Estimates for ideal, clean interfaces

Formula, Theory, Remark, Work of separation W_sep [J m⁻²]
orthorhombic FeB (001) on β′-TaRu (101), ML-r2SCAN+rVV10, -, 4.23
C49 ZrSi₂ (010) on hexagonal Zr (0001), ML-r2SCAN+rVV10, -, 4.52
ε-GaSe (0001) on tetragonal SnO₂ (100), ML-r2SCAN+rVV10, -, 0.33
tetragonal NbP (001) on monoclinic HfO₂ (11-1), ML-r2SCAN+rVV10, this method failed a lab check: work of separation, 2.31
hexagonal MoC (10-10) on hexagonal MoN (10-11), ML-r2SCAN+rVV10, -, 4.18
bcc V (100) on cubic CdTe (100), ML-r2SCAN+rVV10, this method failed a lab check: work of separation, 2.04
cubic TlBr (110) on orthorhombic perovskite NaMgF₃ (010), ML-r2SCAN+rVV10, -, 0.35
cubic RuAl (100) on α-Al (100), ML-r2SCAN+rVV10, -, 5.66
interface between CuZn (110) and LiYF₄ (112), ML-r2SCAN+rVV10, this method failed a lab check: a work of adhesion's change between two substrates, 0.36
α-Th (111) on cubic Laves phase ScNi₂ (111), ML-r2SCAN+rVV10, -, 3.65
Cmce Ga(001) on R-3m RbLaS2(0001), ML-r2SCAN+rVV10, this method failed a lab check: work of separation, 0.29
Cu(111) on CaTiO3(001) (orthorhombic perovskite structure), ML-r2SCAN+rVV10, this method failed a lab check: a work of adhesion's change between two substrates, 0.92
C2/m TaSb2(10-1) on F-43m BeSe(100), ML-r2SCAN+rVV10, this method failed a lab check: work of separation, 0.44
orthorhombic Ta₅B₆ (010) on ferroelectric orthorhombic HfO₂ (100), ML-r2SCAN+rVV10, this method failed a lab check: work of separation, 1.71
tetragonal SrNb₄O₆ (001) on trigonal Ag₂F (10-10), ML-r2SCAN+rVV10, -, 2.28
P3121 IrGe4(10-11) on P63/mmc Ho(0001), ML-r2SCAN+rVV10, -, 3.2
cubic BN (110) on tetragonal BaS₃ (101), ML-r2SCAN+rVV10, -, 0.59
I4/mmm TiGa3(112) on I4/mmm TiAl3(101), ML-r2SCAN+rVV10, -, 2.96
B2 VTc (110) on cubic Cu₃Au (111), ML-r2SCAN+rVV10, -, 3.72
cubic MgPd (100) on cubic SrO (100), ML-r2SCAN+rVV10, this method failed a lab check: work of separation, 1.07
bcc Nb (100) on α-ZnAl₂S₄ (100), ML-r2SCAN+rVV10, this method failed a lab check: work of separation, 2.86
tetragonal SrGa₄ (101) on tetragonal GeO₂ (100), ML-r2SCAN+rVV10, this method failed a lab check: work of separation, 1.14
P4/mmm CuAu(001) on P-6m2 NbN(10-12), ML-r2SCAN+rVV10, -, 3.82
interface between Zn (0001) and corundum-type Al₂O₃ (01−12), ML-r2SCAN+rVV10, this method failed a lab check: a work of adhesion's change between two substrates, 0.68